Rough figures, taken from calculations and perturbed at random

wurtzite GaN, Sc at a site normally held by Ga as a nearest neighbour of one Ga atom in an interstitial position by approximate HSE06 (remark: Sc_Ga–Ga_i(+3) has rearranged away from the named sites; Sc_Ga–Ga_i(+1) has rearranged away from the named sites) => location of ε(+3/+1) above the valence band edge 2.36 eV
monoclinic ZrO2 in P21/c, Ge on Zr's site next to interstitial F by approximate HSE06 (remark: Ge_Zr–F_i(+2) can rearrange into a lower defect; Ge_Zr–F_i can rearrange into a lower defect; the host may rearrange around Ge_Zr–F_i(+2)) => E(+2/0) − E_VBM 0.64 eV
zinc-blende GaAs, complex of magnesium in place of one gallium atom and a missing gallium atom by approximate HSE06 (remark: Mg_Ga–v_Ga can rearrange into a lower defect) => transition level for -3/-4 relative to the VBM 0.58 eV
2H-AlN, Mg_Al substitution next to an oxygen atom occupying a nitrogen site by approximate HSE06 => transition level above valence band (+1/0) -0.09 eV